Values estimated by a neural network (not calculations)

ML-r2SCAN predicts that LaPdSbO$_6$ (P312, #149) has a hydrostatic bulk modulus of 143 GPa.
ML-HSE06 gives SrTm$_4$ZrCu$_2$O$_{11}$ (Pnma, #62) a refractive index n of 2.01.